A lithium dopant on a strontium site in SrCuTeF (P4/nmm, no. 129) was studied in ML-r²SCAN with HSE06 band edges (remark: further charges may be stable), where its transition level above valence band (0/-1) equals 0.06 eV. A vacant sulfur site in Ag2Ga2Se3S (C2, no. 5) was studied in ML-r²SCAN with HSE06 band edges (remark: further charges may be stable), where its transition level above valence band (0/-1) equals 1.41 eV. A magnesium dopant on an yttrium site in YCuSe2 (C2/m, no. 12) was studied in ML-DFT-HSE06 (remark: further charges may be stable), where its transition level above valence band (0/-1) equals 0.01 eV. Within ML-DFT-HSE06, a niobium dopant on a hydrogen site in C4H8N2O (P2_1/c, no. 14) (remark: further charges may be stable) is found to have a transition level above valence band (0/-1) of 4.46 eV.